{"formula": "Mg2Ru2Al", "sg": "C2/c", "xc": "ML-DFT (r2SCAN)", "resistivity scaling figure of merit ρλ for the best axis [×10⁻¹⁶ Ω m²]": 18}
{"formula": "tetragonal CoNi5Cu2 intermetallic", "sg": "I4/mmm", "xc": "ML-DFT (r2SCAN)", "imaginary part of the interband dielectric function at 0.5 eV": 80}
{"formula": "monoclinic Ir2VO7 (iridium vanadium oxide)", "sg": "P21/c", "xc": "ML-r²SCAN+rVV10", "minimum plasma frequency [eV]": 1.0}
{"formula": "rhombohedral Na2LiRh3F12 (sodium lithium rhodium fluoride)", "sg": "R-3m", "xc": "ML-r²SCAN shifted to the HSE06 gap", "Abbe no.": 20}
{"formula": "hexagonal silicon phosphide", "sg": "P-62c", "xc": "ML-r²SCAN shifted to the HSE06 gap", "ordinary-ray index of refraction at a wavelength of 589 nm": 3.3}
{"formula": "monoclinic CaRuBO5", "sg": "C2/c", "xc": "ML-r²SCAN shifted to the HSE06 gap", "long-wavelength refractive-index anisotropy": 0.4}
{"formula": "tetragonal La2UTc2 intermetallic", "sg": "P4/mbm", "xc": "ML-r²SCAN+rVV10", "hyperbolic spectral bandwidth Δ(ħω) [eV]": 0.00}
{"formula": "InP1−xSbx (x = 0.25)/GaP on a (001) InP substrate", "xc": "ML-HSE06 + SOC", "estimated E_g(InP0.75Sb0.25) [eV]": 0.7}